Estimated by a model fitted to DFT

{"formula": "β-silicon nitride", "case": "Si_N-Mn_i associate", "xc": "ML-estimated HSE06", "remark": "shallow levels aren't counted", "trap level Et − Ev (4+/3+) [eV]": 0.03}
{"formula": "diamond (carbon)", "case": "N_C-Si_C associate", "xc": "ML-HSE06", "remark": "shallow levels aren't counted", "trap level Et − Ev (+/0) [eV]": 3.58}
{"formula": "h-BN", "sg": "P63/mmc", "case": "B on N's site next to K on B's site", "xc": "ML-predicted HSE06", "remark": "shallow levels aren't counted", "trap level Et − Ev (0/-) [eV]": 3.1}
{"formula": "zinc blende gallium arsenide", "case": "O_As-O_As associate", "xc": "ML-estimated HSE06", "remark": "shallow levels aren't counted", "trap level Et − Ev (2+/0) [eV]": 0.48}